# ML estimates for known or invented materials

compound	symmetry	method	G [GPa]
Ca2Mg4In3Ga	Pccm	ML-DFT-r2SCAN	22
InSbRh$_2$SeS$_3$	P1	ML-r2SCAN+rVV10	58
RbCa$_4$Hg$_2$GaZr$_{16}$	P3m1	ML-r2SCAN+rVV10	26
SiNi3P2Pt3	Pmn21	ML-DFT-r2SCAN	55